Properties predicted by machine learning for known or invented materials (not calculations):

ML-r2SCAN meta-GGA run on GeN₆Si₄Y₂ in P2₁/c, no. 14 finished: electron polaron mass = 1.82 m_e
ML-r2SCAN meta-GGA run on SrV2O6 in P63/mcm finished: electron polaron mass = 9.5 m_e
ML-r2SCAN+rVV10 run on Ba3SeS2 in Immm finished: cohesive energy with spin-orbit coupling = 4.99 eV/atom
ML-r2SCAN meta-GGA run on SrNiRuB2 in I-4m2 finished: highest plasma frequency = 2.09 eV
ML-r2SCAN+U run on CeCrF₆ in P1̄, no. 2, at T = 300 K finished: heat capacity weighted anharmonic linewidth percent of frequency = 3.87
ML-r2SCAN meta-GGA run on ErNi₅Si₃ in Pnma, no. 62 finished: highest plasma frequency = 3.48 eV
ML-r2SCAN meta-GGA run on CuHg₂Se₃ in Imm2, no. 44 finished: unscreened plasma energy of free electrons = 2.74 eV
ML-r2SCAN+rVV10 run on Fd3̄m ScNi₂ (111) on a P6₃/mmc Ti₂AlC (0001) substrate finished: shortest distance across = 2.43 Å
ML-r2SCAN+rVV10 run on K2PaAg3Te6 in C2/m finished: formation energy with spin-orbit coupling = -0.69 eV/atom
ML-r2SCAN meta-GGA run on Ga₄NiSc in Cmcm, no. 63 finished: reflectance (450 nm) = 60.6 %
ML-r2SCAN meta-GGA run on Fe₁₇Ga₇Hf₉Ni₈ in R3m, no. 160 finished: spin polarisation of current = 41 %
ML-r2SCAN meta-GGA run on AsHfNi in Pnma, no. 62 finished: mean sound speed = 2.81 km/s